Calculated results with some random noise added

formula & symmetry & system & theory & remark & result \\
\hline
3C-SiC & F-43m & O on C's site next to a vacancy of Si & approximate HSE06 & v_Si can rearrange into a lower defect & pairing energy ((O_C–V_Si)⁻ formed from O_C⁰ + V_Si⁻, > 0 is attractive) 4.15 eV \\
α-quartz SiO₂ & - & (Al_Si–N_O) defect complex & approximate HSE06 & - & (0/+) level relative to the valence band maximum 1.71 eV \\
tetragonal ordered In₀.₅Ga₀.₅As & #115 & nitrogen diffusing interstitially, ordered zinc-blende, net charge 0, unpaired electrons: 1 & approximate r2SCAN & In r2SCAN, at the highest saddle, a mostly filled level lies 0.45 eV above the host's conduction edge, so with that method's gap the defect may not hold this charge there & migration energy barrier E_m parallel to the (0 0 1) plane 0.47 eV \\
beta-Ga2O3 & C2/m & C on O's site next to Fe on Ga's site & approximate HSE06 & - & pairing energy ((C_O–Fe_Ga)²⁻ formed from C_O⁻ + Fe_Ga⁻, > 0 is attractive) -0.42 eV \\
bixbyite Sc₂O₃ & - & Al_Sc center & approximate HSE06 & - & (−/0) level relative to the valence band maximum 5.39 eV \\
monoclinic HfO₂ & #14 & (C_O–Liᵢ) defect complex & approximate HSE06 & - & (−/0) level relative to the valence band maximum 2.82 eV \\
alpha-Al2O3 & R-3c & C on Al's site next to F on O's site & approximate HSE06 & C_Al–F_O can rearrange into a lower defect & pairing energy (Fermi level in the middle of the gap, > 0 is attractive) 0.8 eV \\
trigonal La₂O₃ & #164 & zinc diffusing interstitially, hexagonal, doubly positive & approximate r2SCAN & The lowest form's or the saddle's largest moves, in the smaller cell and then in HSE06, add up to over 0.8 Å, so HSE06's value is less sure & migration energy barrier E_m parallel to the (0 0 1) plane 0.48 eV \\
diamond (C) & - & (Be_C–Ge_C) defect complex & approximate HSE06 & - & (−/0) level relative to the valence band maximum 3.75 eV \\
rhombohedral perovskite LaAlO₃ & - & (Sr_La–V_La) defect complex & approximate HSE06 & Sr_La–v_La(+1) has rearranged away from the named sites; the host may rearrange around Sr_La–v_La(+1); a lower state of Sr_La–v_La(+1) may be missing; Sr_La–v_La(0) has rearranged away from the named sites; the host may rearrange around Sr_La–v_La(0) & (0/+) level relative to the valence band maximum 0.87 eV \\
diamond cubic Si & - & (Au_Si–N_Si) defect complex & approximate HSE06 & - & pairing energy (Fermi level at the conduction band minimum, > 0 is attractive) 1.37 eV \\
wurtzite GaN & #186 & (Al_Ga–Ca_Ga) defect complex & approximate HSE06 & - & pairing energy (neutral defects, > 0 is attractive) 0.24 eV \\
cubic Y₂O₃ & - & (Ca_Y–V_O) defect complex & approximate HSE06 & - & pairing energy ((Ca_Y–V_O)⁺ formed from Ca_Y⁻ + V_O²⁺, > 0 is attractive) 1 eV \\
ZB GaAs & - & (Si_Ga–V_Ga) defect complex & approximate HSE06 & v_Ga can rearrange into a lower defect & pairing energy ((Si_Ga–V_Ga)²⁻ formed from Si_Ga⁺ + V_Ga³⁻, > 0 is attractive) 0.73 eV \\
cubic CaF₂ & - & (V_Ca–V_F) defect complex & approximate HSE06 & - & pairing energy ((V_Ca–V_F)⁰ formed from V_Ca⁻ + V_F⁺, > 0 is attractive) 0.57 eV \\
In2O3 & Ia-3 & F migration by the vacancy mechanism, bixbyite, on O's site, paired with a vacancy of O, charge +1 & approximate HSE06 & r2SCAN's barrier changed by -0.48 eV from the smaller supercell to the larger, so it may not be converged in the cell's size; The final single points moved r2SCAN's barrier by +0.17 eV, so it depends on the k-points, or on which electronic state a run finds; At the lowest form or the saddle a carrier is only weakly bound, and spreads over much of the supercell & ΔE_m for 3D migration 1.47 eV \\
monoclinic ordered Hf₀.₅Zr₀.₅O₂ & #7 & (Ta_Hf–V_O) defect complex, an ordered alloy & approximate HSE06 & - & (−/0) level relative to the valence band maximum 5.04 eV \\
cubic MgO & #225 & (Na_Mg–Ti_Mg) defect complex & approximate HSE06 & - & (−/0) level relative to the valence band maximum 5.78 eV \\
hafnon (HfSiO₄) & - & (Si_Hf–Ti_Hf) defect complex & approximate HSE06 & the host may rearrange around Si_Hf–Ti_Hf(+2) & (+/2+) level relative to the valence band maximum 0.78 eV \\
cubic Cu₂O & #224 & aluminum diffusing interstitially, cuprite, singly positive & approximate r2SCAN & The r2SCAN search in the smaller supercell gave a path whose top lies 0.6 eV above this path's highest saddle in that same cell; r2SCAN's barrier changed by +0.35 eV from the smaller supercell to the larger, so it may not be converged in the cell's size; In r2SCAN a form with the displaced host atom further from the guest, or the host further rearranged, lies up to 0.2 eV below the lowest compact form & ΔE_m for 3D migration 0.77 eV \\
TiO2 & I41/amd & Cu migration by the interstitial mechanism, anatase, charge +1 & approximate HSE06 & - & ΔE_m for 3D migration 0.66 eV \\
cubic BN & #216 & nickel diffusing interstitially, zinc-blende, net charge 0 & approximate HSE06 & - & ΔE_m for 3D migration 1.32 eV \\
AlN & P63mc & Au migration by the interstitial mechanism, wurtzite, charge +1 & approximate HSE06 & - & migration energy barrier E_m parallel to the (0 0 1) plane 0.82 eV \\
cubic Ge & #227 & cobalt diffusing interstitially, diamond-cubic, singly positive, unpaired electrons: 2 & approximate HSE06 & The search reached its limit of time before it had tried every likely hop, so a lower path is likelier than usual & ΔE_m for 3D migration 0.7 eV \\